These calculated values have been blurred a little, so none is exact.

Approximate r²SCAN puts the binding energy (positive if they attract) (Al_Si(-1) + Mg_Si(-1) → Al_Si–Mg_Si(-2)) for an Al–Mg defect pair (Al_{Si}–Mg_{Si}) in alpha-quartz SiO2 (P3221) at -0.59 eV.
For a Cl–vacancy defect pair (Cl_{O}–V_{O}) in monoclinic ZrO2, approximate PBE0 gives the binding energy (positive if they attract) (Cl_O(+1) + v_O(0) → Cl_O–v_O(+1)) as about 0.33 eV.
Based on approximate HSE, the binding energy (positive if they attract) (Al_Ge(-1) + Si_Ge(0) → Al_Ge–Si_Ge(-1)) for an Al–Si defect pair (Al_{Ge}–Si_{Ge}) in rutile GeO2 is estimated at -0.07 eV.
Entry for a B–Sn defect pair (B_{Ga}–Sn_{Ga}) in alpha-GaN: approximate HSE binding energy (positive if they attract) (B_Ga(0) + Sn_Ga(+1) → B_Ga–Sn_Ga(+1)) = 0.2 eV.
For a system consisting of a Cl–H defect pair (Cl_{Se}–H_{i}) in zinc-blende ZnSe, the approximate HSE binding energy (positive if they attract) (Cl_Se(+1) + H_i(-1) → Cl_Se–H_i(0)) is 1.13 eV.
Density functional theory with approximate r²SCAN puts the binding energy (positive if they attract) (P_N(0) + P_N(0) → P_N–P_N(0)) for P on N's site next to P on N's site in wurtzite GaN (P63mc) at about 0.27 eV.
Here the binding energy (positive if they attract) (v_O(0) + v_O(0) → v_O–v_O(0)) for a vacancy–vacancy defect pair (V_{O}–V_{O}) in zircon (ZrSiO4) is given by approximate r²SCAN as about 0.23 eV.
Q: What is the approximate PBE0 binding energy (positive if they attract) (F_i(-1) + F_i(0) → F_i–F_i(-1)) for a F–F defect pair (F_{i}–F_{i}) in bixbyite In2O3 (Ia-3) (remark: F_i–F_i can rearrange into a lower defect; F_i can rearrange into a lower defect)? A: about 0.2 eV.
Density functional theory with approximate r²SCAN puts the binding energy (positive if they attract) (S_C(+2) + Sn_C(0) → S_C–Sn_C(+2)) for a S–Sn defect pair (S_{C}–Sn_{C}) in diamond (C) at -0.50 eV.
With the approximate PBE0 functional, the binding energy (positive if they attract) (Mg_Zr(-2) + Si_Zr(0) → Mg_Zr–Si_Zr(-2)) for Mg on Zr's site next to Si on Zr's site in monoclinic ZrO2 (P21/c) works out to 0.69 eV.
For a F–N defect pair (F_{O}–N_{O}) in rutile GeO2, approximate r²SCAN gives the binding energy (positive if they attract) (F_O(+1) + N_O(-1) → F_O–N_O(0)) as 0.76 eV.
The approximate r²SCAN number for the binding energy (positive if they attract) (F_O(-1) + H_i(-1) → F_O–H_i(-2)) of a F–H defect pair (F_{O}–H_{i}) in wurtzite BeO is -0.2 eV.
The approximate r²SCAN number for the binding energy (positive if they attract) (Sr_Hf(0) + Sr_Hf(0) → Sr_Hf–Sr_Hf(0)) of Sr on Hf's site next to Sr on Hf's site in monoclinic HfO2 (P21/c) (remark: the host may rearrange around Sr_Hf–Sr_Hf(0); the host may rearrange around Sr_Hf(0)) is 1.08 eV.
For a Sn–Sn defect pair (Sn_{Si}–Sn_{Si}) in α-quartz SiO2 (P3221), we find the approximate HSE binding energy (positive if they attract) (Fermi level at the valence band's top) to be about -0.24 eV.
What does approximate r²SCAN give for the binding energy (positive if they attract) (C_O(-2) + F_O(+1) → C_O–F_O(-1)) of a C–F defect pair (C_{O}–F_{O}) in baddeleyite (ZrO2)? about 0.74 eV.
Here the binding energy (positive if they attract) (Fermi level at the valence band's top) for Ga on Al's site next to Ga on Al's site in wurtzite AlN (P63mc) is given by approximate HSE as about -0.08 eV.
What does approximate HSE give for the binding energy (positive if they attract) (F_C(-1) + P_Si(+1) → F_C–P_Si(0)) of F on C's site next to P on Si's site in 4H-SiC (P63mc)? 1.94 eV.
Turning to an O–O defect pair (O_{i}–O_{i}) in 4H-SiC, the approximate HSE binding energy (positive if they attract) (Fermi level at mid-gap) amounts to 1.26 eV.
